About these data: all values are estimated by a machine-learned model of the named method and are neither calculated nor measured. Some random noise has been added.

The ML-predicted r2SCAN value of the relaxed film-substrate work of separation for the Mo(110)/rock salt-type TaN(001) interface after the addition of H at a coverage of 0.14 ML (remark: not checked against measurements) is about 2.8 J/m2.
What does ML-predicted r2SCAN give for the relaxed work of adhesion of an interface holding 1/4 ML of P between Cr(110) and Ta-ended tungsten carbide-type TaN(10-12) (remark: not checked against measurements)? about 4.0 J/m².
Going by ML-predicted r2SCAN+rVV10, the relaxed separation work for the Pt(111)/GeO2(110) (rutile structure) stack with Cr at a coverage of 1/3 ML between the layers (remark: this method failed a lab check: a work of adhesion's change between two substrates) should be 1.7 J/m2.
Checked the ML-predicted HSE06 pair binding energy (energy of the isolated neutral defects minus that of the neutral pair) for the Ag_i defect as a nearest neighbour of La occupying one Ge site in germanium and got 2.3 eV.
For a system consisting of TiB(101) (FeB structure) coated with Cr(110), with Cl at 13.0 atoms per nm² at the boundary (remark: not checked against measurements), the ML-predicted r2SCAN relaxed separation energy per unit area is 1.79 J/m².
For substitutional In at the interface of Si(001) with an overlayer of Lu (remark: an idealized interface), ML-predicted r2SCAN gives the segregation energy (best interface site versus semiconductor bulk, negative values favour pile-up) as about -0.99 eV.
